Machine-learning estimates, not calculations

ML-predicted HSE06 gives the Te_N-V_Al complex in w-AlN (remark: shallow levels aren't counted) a charge transition level (0/-2) below the conduction band minimum of 2.56 eV. ML-estimated HSE06 predicts that a P_Ge substitution beside a Cd_Ge substitution in rutile GeO2 (remark: shallow levels aren't counted) has a distance of the 0/-1 level below the conduction band of 2.76 eV. estimated HSE06 predicts that O on C's site next to interstitial Co in 4H-SiC (remark: shallow levels aren't counted) has an energy of the +1/0 transition below the conduction band bottom of 0.54 eV. surrogate HSE06 predicts that one F atom in place of a host As atom and a single Se atom replacing As on neighbouring sites in zinc-blende BAs (remark: shallow levels aren't counted) has a transition level below conduction band (0/-1) of 0.62 eV.